# A fitted model's guesses for real and hypothetical materials (not simulated directly)

| compound | symmetry | functional | predicted band gap E_g [eV] |
|---|---|---|---|
| RuSeS | Amm2 | ML-TASK | 0.70 |